Properties predicted by machine learning for known or invented materials:

Q: What does ML-DD-RSH-CAM give for S vacancy in CdBeS2 (P-4m2) (remark: further charges may be stable)?
A: The transition level above valence band (0/-1) is 3.55 eV.

Q: What does ML-r2SCAN+rVV10 give for NiAl(110) on V2C(111) (ζ-Fe2N structure) (remark: this method failed a lab check)?
A: The work of separation is 3.13 J/m².

Q: What does ML-r2SCAN+rVV10 with HSE06 band edges give for Ni(111) on Li2CO3(001) (zabuyelite structure)?
A: The electron barrier is 4.10 eV.

Task: estimate the ML-r2SCAN meta-GGA result for monoclinic magnesium orthophosphate (Mg3(PO4)2) (#14).
Answer: electronic permittivity by r2SCAN 2.45

Q: What does ML-r2SCAN meta-GGA give for triclinic UCsO3F (#2)?
A: The hole mass is 5.8 m_e.

Task: estimate the ML-r2SCAN meta-GGA result for orthorhombic RuMo5V6 (#71).
Answer: plasma frequency 6.39 eV

Task: estimate the ML-r2SCAN+rVV10 result for Pd(001) in contact with B-ended ScB2(11−21) (remark: this method failed a lab check).
Answer: work of separation 4.54 J/m²

Task: estimate the ML-r2SCAN+rVV10 result for P3221 SiO2(01-11) on Fddd Ag2SeO4(011) (remark: this method failed a lab check).
Answer: work of separation 1.52 J/m²

Task: estimate the ML-r2SCAN+rVV10 with HSE06 band edges result for WS2(0001)/SrO(100).
Answer: valence offset (film less substrate) -0.08 eV

Task: estimate the ML-r2SCAN meta-GGA result for a dilute Fe solute in Ta (Im-3m).
Answer: heat of solution from its element 0.37 eV

Task: estimate the ML-r2SCAN meta-GGA result for Ag2WPdO6 (R3).
Answer: shear modulus 26.6 GPa

Task: estimate the ML-r2SCAN meta-GGA result for crystalline Hf3WN4 on a-ZrO2, with 4.5 interfacial O atoms per nm² (remark: a learned potential made the glass; this method failed a lab check).
Answer: effective work function 3.93 eV

Task: estimate the ML-r2SCAN meta-GGA result for Ga solute in hcp Co at 650 K.
Answer: free energy of segregation to grain boundaries -0.17 eV

Task: estimate the ML-r2SCAN, quasi-harmonic to first order result for orthorhombic W2Gd2O9 (#63).
Answer: mean linear thermal expansion at 300 K by r2SCAN 6.9 10⁻⁶/K

Q: What does ML-HSE06 hybrid DFT give for monoclinic AgB4O6F (#5)?
A: The predicted band gap is 5.39 eV.

Q: What does ML-r2SCAN meta-GGA give for monoclinic Bi3Al2Mg2Tm3O14 (#5)?
A: The electronic permittivity is 4.58.

Task: estimate the ML-HSE06 with spin–orbit coupling result for AlAs/In0.25Al0.75As0.25P0.75 on AlAs0.0625P0.9375(001) (remark: this method failed a lab check).
Answer: hole barrier from the first layer into the second 0.24 eV

Q: What does ML-r2SCAN meta-GGA give for monoclinic barium gallate (BaGa2O4) (#4)?
A: The shear modulus is 34.4 GPa.

Q: What does ML-r2SCAN meta-GGA give for tetragonal Ni2RuGe2 (#139)?
A: The resistivity at 300 K is 13.4 μΩ cm.

Q: What does ML-r2SCAN+rVV10 give for 1L α-In2Se3 (tetrahedral In down) contacted by NbS2?
A: The unrelaxed work of separation is 0.26 J/m².

Q: What does ML-r2SCAN meta-GGA give for Ti3Nb on amorphous HfSiO4 with 4.5 O/nm² between them (remark: a learned potential made the glass; this method failed a lab check)?
A: The effective work function is 4.07 eV.

Q: What does ML-r2SCAN on a learned potential's paths give for migration of the K vacancy in monoclinic BeK2SiS4 (#7) (ion charge: 1, path: the easiest)?
A: The migration barrier is 0.41 eV.

Q: What does ML-r2SCAN meta-GGA give for Ti as a dilute alloying solute in platinum (Pt)?
A: The heat of solution from its element is -4.15 eV.

Q: What does ML-r2SCAN+D3 give for amorphous Sb29Si10Te61 (remark: a learned potential made the glass)?
A: The predicted gap without tail states is 1.10 eV.

Q: What does ML-HSE06 with spin–orbit coupling give for In0.0625Al0.75Ga0.1875As0.75P0.25/In0.375Al0.625P0.75Sb0.25 on AlAs(001) (remark: this method failed a lab check)?
A: The electron barrier from the first layer into the second is -0.03 eV.

Q: What does ML-r2SCAN meta-GGA give for YTe2Pb (P-1)?
A: The static permittivity is 34.4.

Q: What does ML-r2SCAN meta-GGA give for tetragonal RhPb2O3F (#129) (300 K)?
A: The isotopically pure lattice thermal conductivity is 2.47 W/(m K).

Task: estimate the ML-r2SCAN meta-GGA result for an AuCu3/AlGaAs2(001) stack.
Answer: interface energy 0.92 J/m²

Task: estimate the ML-r2SCAN with HSE06 band edges result for an ErAs/Si(110) stack (remark: this method failed a lab check; 4f levels left out).
Answer: electron barrier 0.55 eV

Task: estimate the ML-r2SCAN meta-GGA result for monoclinic PtLa2Ge6(100) surface (#12).
Answer: work function 3.91 eV

Task: estimate the ML-r2SCAN meta-GGA result for monoclinic Ga8Pd2Ni (#12).
Answer: plasma frequency 5.37 eV

Q: What does ML-r2SCAN with hybrid band edges give for the a-Ti0.9Hf0.1O2/GaN insulator-semiconductor interface (remark: a learned potential made the glass; this method failed a lab check)?
A: The electron barrier is 0.65 eV.